Estimates for ideal, clean interfaces

We ran ML-predicted r²SCAN+rVV10 on the Fm3̄m gold (110)/R3̄m cadmium cyanamide (011̄2) interface (remark: this method failed a lab check: work of separation) and found that its work of separation is 0.87 J/m².
We ran ML-predicted r²SCAN+rVV10 on the Immm Nb₃B₄ (001)/I4/mcm pentavanadium trisilicide (110) interface and found that its work of separation is 5.3 J/m².
When a strontium (111)/MoSi-terminated A15-structured trimolybdenum silicide (001) stack is calculated with ML-predicted r²SCAN+rVV10 (remark: this method has passed no lab check, and failed one on pairs that react), the work of separation is 2.03 J/m².
We ran ML-predicted r²SCAN+rVV10 on the Im3̄m iron (100)/I4/mmm hafnium dihydride (101) interface and found that its work of separation is 3.73 J/m².
We ran ML-predicted r²SCAN+rVV10 on P63/mmc Hf(0001) on P21/c Pb2O3(100) (remark: this method failed a lab check: work of separation) and found that its work of separation is 4.42 J/m².
When the R3̄ CaSnF₆ (011̄2)/Fd3̄m zinc aluminate (111) interface is calculated with ML-predicted r²SCAN+rVV10, the work of separation is 2.11 J/m².
We ran ML-predicted r²SCAN+rVV10 on Fm-3m Co(111) on Cmcm Hf3AlN(001) and found that its work of separation is 3.93 J/m².
When Cmc21 Al4CO4(010) on P212121 BaSiO3(001) is calculated with ML-predicted r²SCAN+rVV10, the work of separation is 0.97 J/m².
When the P6̄m2 tantalum nitride (101̄0)/Pnma nickel monosilicide (111) interface is calculated with ML-predicted r²SCAN+rVV10, the work of separation is 2.2 J/m².
When the Pm3̄m LaPb₃ (100)/Fm3̄m actinium (111) interface is calculated with ML-predicted r²SCAN+rVV10, the work of separation is 1.81 J/m².
We ran ML-predicted r²SCAN+rVV10 on P4/mmm Sr2Nb5O9(001) on P-3m1 TiS2(0001) (remark: this method failed a lab check: work of separation) and found that its work of separation is 1.65 J/m².
We ran ML-predicted r²SCAN+rVV10 on the P6/mmm YCu₅ (0001)/P4/nmm zirconium silicon selenide (001) interface and found that its work of separation is 1.52 J/m².